Machine-learning estimates for possibly hypothetical materials (not first-principles results):

Crystal & Space group & Method & Result \\
\hline
Ga$_{7}$Ta$_{8}$SbO$_{32}$ & C2 & ML-r2SCAN & volumetric mass density 8.15 g/cm3 \\
Ba3PdPo2O9 & P3m1 & ML-r2SCAN shifted to the HSE06 gap & refractive index n$_{c}$ at 589 nm 3.04 \\
KNa$_{2}$SrCd$_{2}$Br$_{9}$ & Amm2 & ML-r2SCAN+rVV10 shifted to the HSE06 gap & E$_{onset}$ (direct absorption, α = 1/μm) 4.18 eV \\
La$_{3}$Sb$_{2}$Se & P4/nmm & ML-r2SCAN+rVV10 & lowest plasmon frequency 1.2 eV \\